Calculated results with some random noise added

Calculations on the first-neighbour pair formed by Ti on the Hf sublattice and the Hf vacancy in polar orthorhombic HfO2 with approximate HSE06 (remark: Ti_Hf–v_Hf(-6) may not be converged; Ti_Hf–v_Hf can rearrange into a lower defect; v_Hf(-4) may not be converged; v_Hf can rearrange into a lower defect) yield a binding energy (positive if they attract) (Fermi level at the conduction band's bottom) of -0.98 eV.
Calculations on N on O's site next to interstitial H in alpha-Al2O3 (R-3c) with approximate HSE06 yield a binding energy associated with N_O(-1) + H_i(-1) → N_O–H_i(-2) of -0.67 eV.
Calculations on the +1 state of interstitial Mn in ZnSe (F-43m) (zinc-blende, unpaired electrons: 4) with approximate HSE06 yield an activation energy for migration (in all three dimensions) of 0.43 eV.
Calculations on N replacing an O atom beside substitutional C on the O sublattice in HfZrO4 (Pc) (an ordered alloy) with approximate HSE06 (remark: a level of C_O–N_O may be missing) yield a distance of the -1/-3 level below the conduction band of 1.4 eV.
Calculations on one Sc atom in place of a host Zr atom paired with the Si_Zr substitutional defect at nearest-neighbour distance in baddeleyite (ZrO2) with approximate HSE06 yield a binding energy for all-neutral constituents of 0.74 eV.
With approximate HSE06, we obtain for Sn occupying one Ga site adjacent to Mn at a site normally held by Ga in wurtzite GaN a binding energy (positive if they attract) (Fermi level at the valence band's top) of -1.03 eV.
With approximate HSE06, we obtain for the first-neighbour pair formed by O at an interstitial site and the Sn-on-Si substitution in α-quartz SiO2 a neutral complex dissociation energy of 0.08 eV.
Calculations on a complex of chlorine substituting for carbon and interstitial oxygen in 4H-SiC with approximate HSE06 yield a binding energy (positive if they attract) (between neutral defects) of 3.15 eV.
With approximate HSE06, we obtain for As replacing a N atom in 2H-AlN (remark: As_N can rearrange into a lower defect) a location of ε(+2/+1) above the valence band edge of 0.7 eV.
Calculations on C on the La site in hexagonal La2O3 with approximate HSE06 (remark: C_La(-3) can rearrange into a lower defect; C_La can rearrange into a lower defect; the host may rearrange around C_La(-4); the host may rearrange around C_La(-3)) yield a E(-3/-4) − E_VBM of 4.23 eV.
Calculations on a vacancy on the W sublattice next to a single H interstitial in 2H-WS2 (P63/mmc) with approximate HSE06 yield a transition level above valence band (-1/-2) of 1.15 eV.
With approximate HSE06, we obtain for a complex of C on the O site and a Li_Ga substitution in beta-Ga2O3 (C2/m) (remark: C_O–Li_Ga(0) has rearranged away from the named sites) a binding energy of the neutral pair of 3.96 eV.
Calculations on vacancy-mediated C_N (V_N partner) with charge 0 in BN (hexagonal) with approximate HSE06 yield a migration barrier (in all three dimensions) of 6.31 eV.
Calculations on S_O–V_O pair [+2] in hafnon, HfSiO4 with approximate r2SCAN yield a migration barrier (in all three dimensions) of 2.49 eV.
Calculations on the Ga-on-Zn substitution directly beside one W atom in place of a host In atom in InGaZnO4 (P2/m) (an ordered alloy) with approximate HSE06 (remark: Ga_Zn–W_In(+4) may not be converged) yield an energy of the +4/+3 transition above the valence band top of 2 eV.
Calculations on the nearest-neighbour pair of Sn on the C sublattice and the As_C substitutional defect in C (Fd-3m) with approximate HSE06 (remark: As_C–Sn_C(+1) may not be converged; As_C–Sn_C(0) may not be converged) yield a transition level for +1/0 relative to the VBM of 4.35 eV.